Estimates for ideal, clean interfaces

estimated r2SCAN+rVV10 gives a hexagonal Nd(0001)/SiC(111)B [F4̄3m] junction (remark: this method failed a lab check: work of separation) an ideal work of separation (W_sep) of 3.88 J m⁻².
estimated r2SCAN+rVV10 predicts that an orthorhombic TiSi(210)/tetragonal MoO₂(001) junction has an ideal work of separation (W_sep) of 2.65 J m⁻².
estimated r2SCAN+rVV10 predicts that a hexagonal C(0001)/cubic ThTe(111) junction has an ideal work of separation (W_sep) of 1.2 J m⁻².
estimated r2SCAN+rVV10 predicts that Pnnm CuSe2(101) on F-43m InAs(110) (remark: this method failed a lab check: work of separation) has an ideal work of separation (W_sep) of 0.67 J m⁻².